Estimates for ideal, clean interfaces

NdZn(110)/hexagonal YSi2(11-20) stack by ML-predicted r²SCAN+rVV10 => work of separation W_sep 1.93 J m⁻²
monoclinic BiVO4(010)/Nd2O3(01-11) stack by ML-predicted r²SCAN+rVV10 => work of separation W_sep 1.37 J m⁻²
LiPd(10-11)/PbO(100) stack by ML-predicted r²SCAN+rVV10 (remark: this method failed a lab check: work of separation) => work of separation W_sep 0.9 J m⁻²
Fm-3m KF(100) on Ibam SiSe2(010) by ML-predicted r²SCAN+rVV10 => work of separation W_sep 0.15 J m⁻²